Calculated results with some random noise added

4H-CSi, C(Si)–Sc(Si) center
functional: approximate DFT-HSE06
binding energy (positive if they attract) (C_Si(0) + Sc_Si(0) → C_Si–Sc_Si(0)): 0.8 eV

monoclinic HfO₂, Nb(Hf)–S(O) center
functional: approximate DFT-HSE06
remark: a level of Nb_Hf–S_O may be missing
transition level above valence band (+3/+1): 1.18 eV

WSe2 [P63/mmc], Mg migration by the interstitial mechanism, bulk 2H, charge +2
functional: approximate DFT-HSE06
migration barrier (within the (0 0 1) plane): 0.88 eV

2H-MoS2 [P63/mmc], S vacancy
functional: approximate DFT-HSE06
transition level above valence band (-1/-2): 1.06 eV

α-Al₂O₃ [R3̄c], F(O)–Hf(Al) center
functional: approximate DFT-HSE06
transition level above valence band (0/-1): 6.59 eV

monoclinic GaInO₄Zn [P2/m], Hf(In)–Va(Zn) center, chemically ordered alloy
functional: approximate DFT-HSE06
binding energy (positive if they attract) (Hf_In(+1) + v_Zn(-2) → Hf_In–v_Zn(-1)): 0.55 eV

AlN, Hᵢ–Hᵢ center
functional: approximate DFT-HSE06
transition level above valence band (0/-2): 4.11 eV

c-BN, C(B)–C(N) center
functional: approximate DFT-HSE06
binding energy (positive if they attract) (C_B(+1) + C_N(-1) → C_B–C_N(0)): 2.25 eV

α-quartz SiO2 [P3221], B on Si's site next to interstitial K
functional: approximate DFT-HSE06
binding energy (positive if they attract) (between neutral defects): 6.81 eV

monoclinic O₂Zr, Hf(Zr)–Sc(Zr) center
functional: approximate DFT-HSE06
binding energy (positive if they attract) (Fermi level at the conduction band's bottom): -0.06 eV

rutile GeO₂, migration of the K interstitial, +1 charge state
functional: approximate DFT-HSE06
migration barrier (along [0 0 1]): 0.24 eV

GaN, C(N)–Sc(Ga) center
functional: approximate DFT-HSE06
binding energy (positive if they attract) (between neutral defects): 0.76 eV

Si2N2O [Cmc21], Mg migration by the interstitial mechanism, orthorhombic, charge +2
functional: approximate DFT-r2SCAN
migration barrier (along [0 0 1]): 0.91 eV

monoclinic ordered Hf₀.₅Zr₀.₅O₂ [Pc], Ta(Hf)–Oᵢ center, chemically ordered alloy
functional: approximate DFT-HSE06
remark: the host may rearrange around Ta_Hf–O_i(-3)
binding energy (positive if they attract) (Ta_Hf(-1) + O_i(-2) → Ta_Hf–O_i(-3)): -0.24 eV

AsGa, Ga(As)–Hᵢ center
functional: approximate DFT-HSE06
binding energy (positive if they attract) (between neutral defects): 2.48 eV

A-type La₂O₃, Si(La)–Y(La) center
functional: approximate DFT-HSE06
binding energy (positive if they attract) (Si_La(+1) + Y_La(0) → Si_La–Y_La(+1)): -0.03 eV